Rough figures, taken from calculations and perturbed at random

Task: estimate the approximate HSE06 result for a vacant carbon site beside a vacancy on the carbon site in zinc-blende SiC.
Answer: +2/+1 thermodynamic level (from VBM) 1.57 eV

Q: What does approximate HSE06 give for a nearest-neighbor pair of substitutional Sr on the Hf sublattice and Ba on the Hf site in monoclinic HfO2 (remark: the host may rearrange around Ba_Hf–Sr_Hf(0))?
A: The thermodynamic 0/-2 level above the valence band is 1.19 eV.

Q: What does approximate HSE06 give for a nearest-neighbor pair of a H_i interstitial and scandium on the gallium site in wurtzite GaN (P63mc)?
A: The binding energy of the complex formed via Sc_Ga(0) + H_i(+1) → Sc_Ga–H_i(+1) is -0.17 eV.

Q: What does approximate HSE06 give for Pd on interstitial sites with charge 0 in Al2O3 (R-3c) (corundum)?
A: The long-range migration barrier (within the (0 0 1) plane) is 1.48 eV.

Q: What does approximate HSE06 give for a Ga_Al substitution paired with an extra, interstitial N atom in wurtzite AlN?
A: The binding energy (positive if they attract) (Ga_Al(0) + N_i(+3) → Ga_Al–N_i(+3)) is 0.22 eV.

Task: estimate the approximate HSE06 result for B on Ga's site next to Cu on Ga's site in zinc-blende GaAs.
Answer: binding energy evaluated at mid-gap -0.36 eV

Q: What does approximate HSE06 give for gallium in place of one hafnium atom next to a Ga_Hf substitution in HfZrO4 (Pc) (an ordered alloy) (remark: the host may rearrange around Ga_Hf–Ga_Hf(0))?
A: The complex binding energy, Ga_Hf(0) + Ga_Hf(0) → Ga_Hf–Ga_Hf(0) is 1.92 eV.

Q: What does approximate HSE06 give for As on Si's site next to Sb on Si's site in diamond cubic Si?
A: The binding energy of the complex formed via As_Si(+1) + Sb_Si(+1) + 2 e⁻ → As_Si–Sb_Si(0) is 0.34 eV.